# Values estimated by a neural network for materials that may not exist (not first-principles results)

La2Ge2Sn (P4/mbm, tetragonal), (211)-oriented surface by ML-r2SCAN -> WF 3.40 eV
AlCrV6 (Amm2, orthorhombic), (102)-oriented surface by ML-PBEsol -> WF 4.15 eV
AlFe3 (Cmcm, orthorhombic), (010)-oriented surface by ML-r2SCAN -> WF 4.62 eV
Ag4IrMg5 (P4/mmm, tetragonal), (113)-oriented surface by ML-PBEsol -> WF 3.95 eV
AgScSr (P4/nmm, tetragonal), (001)-oriented surface by ML-r2SCAN -> WF 2.42 eV
AlVBa (C2/m, monoclinic), (10-1)-oriented surface by ML-r2SCAN -> WF 2.49 eV
La2Co2SnC (Immm), (010) surface by ML-r2SCAN -> WF 3.06 eV
Cu35Mn4Ta (I4/m, tetragonal), (130)-oriented surface by ML-r2SCAN -> WF 4.46 eV